Estimates, from a fitted model

ML-estimated band gap [eV]:
MgZnGeSe4 | 2.3
CuGa0.69Cr0.31O2 | 2.7
Sn4SO3 | 1.0
Ba2.97Pb0.03InS4Cl | 3.3
K4SiSe4 | 2.9
LuLaS2.25Te0.75 | 1.8
NdAlSO6 | 6.9
Zn0.8S0.7Ga0.2P0.3 | 2.7
EuGe2Te2N2 | 1.4
Co0.85Cr0.15As3 | 0.23
Te7FeAl4 | 1.5
BaCaZnWO6 | 3.6
Li0.25Rb0.75AlH4 | 5.8
Ba17Dy16Cu8Pt4O57 | 2.0
sodium bromite (NaBrO2) | 3.0
Ge0.7TePb0.3 | 0.51
Cd0.17Pb0.83I2 | 2.5
Y3.48Al4.52O12 | 6.8
ZnSe0.9Te0.1 | 2.4
C0.94N0.06 (Fd-3m) | 2.6
Cs3NbS3.9Se0.1 | 3.1
Ba2TiO3F2 | 3.5
LaNS3 | 2.5
Ba1.9Sr0.1ZnMoO6 | 2.8